Values estimated by a neural network for possibly hypothetical materials (not first-principles results)

Formula; Symmetry; Case; Functional; Remark; Result
melt-quenched amorphous Ge–As–Se (14 at.% Ge, 19 at.% As and 67 at.% Se); -; -; ML-r2SCAN meta-GGA; a learned potential made the glass; static dielectric constant 9.0
(010)-oriented triclinic TaTi2Cu4LaO12 surface; P-1; from the bulk band edges; ML-r²SCAN+U; -; ionization potential 6.27 eV
amorphous Ta52Pb31Sr17 oxide; -; -; ML-r²SCAN+rVV10; a learned potential made the glass; density 7.60 g/cm³
In0.8125Al0.125Ga0.0625As/In0.4375Al0.5625As0.625Sb0.375 on InAs(001); -; -; ML-HSE06 + SOC; this method failed a lab check; electron barrier from the first layer into the second 0.71 eV
largely disordered Lu3Pd/amorphous HfO2 interface, interfacial oxygen 2 nm⁻²; -; -; ML-r2SCAN meta-GGA; a learned potential made the glass; unrelaxed work of separation 4.48 J/m²
monoclinic RuLaBa2O6; C2/m; -; ML-HSE06 hybrid DFT; -; predicted band gap 2.38 eV
Ir(001) deposited on Hf-ended orthorhombic perovskite-type SrHfO3(010); -; -; ML-r²SCAN+rVV10 with HSE06 band edges; -; electron barrier 3.06 eV
BaMo/amorphous HfO2 interface, interfacial oxygen 4.5 nm⁻²; -; -; ML-r2SCAN meta-GGA; a learned potential made the glass; unrelaxed work of separation 2.56 J/m²